A fitted model's guesses for known or invented materials.

According to ML-HSE06 + spin-orbit coupling, MgSe/In0.25Al0.75As on InP(110) has a predicted band gap of MgSe of 3.56 eV.

According to ML-HSE06 + spin-orbit coupling, the junction between In0.4375Ga0.5625As and In0.125Ga0.875As0.5Sb0.5 on a (001) GaAs substrate has a predicted band gap of In0.4375Ga0.5625As of 0.79 eV.